Q: What does ML-DFT-r2SCAN give for monoclinic Re₆Sc₇Se₈Br₁₄ (P2₁, No. 4)?
A: The m_e* is 12.5 m0.

Q: What does an ML model of a learned potential give for melt-quenched amorphous Si–As–Sb–Se (10 at.% Si, 15 at.% As, 27 at.% Sb and 48 at.% Se)?
A: The mass density (ρ) is 4.57 g/cm^3.

Task: estimate the ML-DFT-r2SCAN result for rhombohedral MoDy₆O₁₂ (R-3, No. 148).
Answer: average linear thermal expansivity at T = 300 K 8.7 ppm/K

Q: What does an ML model of a dielectric-dependent hybrid with spin–orbit coupling give for SrSn0.25Ti0.75O3/CaSnO3 on Y0.5Bi0.5GaO3(001) (remark: this method failed a lab check)?
A: The CBO (CaSnO₃ − SrSn₀.₂₅Ti₀.₇₅O₃) is 0.65 eV.

Q: What does ML-DFT-r2SCAN give for rhombohedral ZnNdPO (R-3m, No. 166) (300 K)?
A: The isotopically pure κ_ph is 9.7 W/(m·K).

Task: estimate the ML-r²SCAN+rVV10 result for bilayer MgMoSO6 (remark: this method failed a lab check).
Answer: work of adhesion (W_ad) 0.429 J m⁻²

Task: estimate the ML-DFT-HSE06 result for the point defect Te_{Pb} in cubic lead telluride (Fm-3m, No. 225) (remark: further charges may be stable).
Answer: (1+/0) thermodynamic transition level above the valence band edge 0.51 eV

Task: estimate the ML-DFT-r2SCAN result for amorphous SiO2/HfO2 with an oxide layer of 50% Be and 50% Ho, at 10.9×10¹⁴ cations/cm² (remark: a learned potential made the glass; this method failed a lab check; the HfO2 is largely crystalline).
Answer: threshold voltage shift -0.183 V